At the ML model of a calculation of effective masses (r²SCAN on HSE06's structure, without spin-orbit coupling) level, Be₇Ge₁₁C₄N₁₄ (space group #26) shows an avg. mh* of 0.94 m_e.
At the ML-r²SCAN+rVV10 level, the PbAlBrO₆ (21̄1̄2) surface (space group #149) shows an ionization potential of 6.86 eV.
According to ML-HSE, barium gallium silicide (Ba₃Ga₂Si₃) (space group #63) has a predicted band gap of 0.00 eV.
According to ML-r²SCAN, intermetallic CeCd₂ (space group #191) has an incompressibility of 49.6 GPa.
At the ML-r²SCAN+rVV10 level, the (10-1) surface of Ti4Te3S3 (space group P1) shows an E_surf of 0.45 J m-2.
At the ML-r²SCAN+rVV10 with HSE06 band edges level, the VTe₂–1L-PtSe₂ interface (remark: this method failed a lab check) shows an n-type barrier height of 0.81 eV.
According to ML-DFT-LDA, a neutral missing nitrogen atom in lithium zirconium nitride (Li₈Zr₇N₁₂) (space group #12) (in the nitrogen-rich limit) has an E_f of 3.56 eV.
According to ML-r²SCAN, SrPt4Rh3O8 (space group R-3m) has a shear modulus G of 52 GPa.
According to ML-DD-RSH-CAM, a missing fluorine atom in thallium barium fluoride (TlBaF₅) (space group #62) (remark: further charges may be stable) has a transition level ε(+1/0) measured from the VBM of 6.12 eV.
At the ML-r²SCAN+rVV10 with HSE06 band edges level, the hexagonal NbN(101̄0)/orthorhombic La₂TiO₅(010) interface, lattice match 2 (remark: this method failed a lab check) shows an n-type barrier height of 2.24 eV.
At the ML-GGA-PBEsol level, Ga₁₀Co₃GeRu₆ (space group #38) shows an intrinsic resistivity at 300 K of 21.1 μΩ cm.
At the ML-r²SCAN level, intermetallic BaHfRu₂ (space group #119) shows a ΔHf of -0.05 eV/atom.
At the ML-r²SCAN level, a neutral missing boron atom in YB₂C₂ (space group #127) (in the boron-rich limit) shows an E_f of 2.80 eV.
At the ML-r²SCAN level, intermetallic ScRhY (space group #189) shows a ΔHf of -0.73 eV/atom.
According to ML-r²SCAN+rVV10 with HSE06 band edges, the tetragonal TiAl₃(001)/rhombohedral ZnSnF₆(011̄2) interface (remark: this method failed a lab check) has an n-type barrier height of 0.36 eV.
At the ML-r²SCAN level, glassy La₂₀.₃Si₁₄.₃Al₅.₂O₄₇N₁₃.₂ (remark: a learned potential made the glass) shows an energy of formation of -2.94 eV/atom.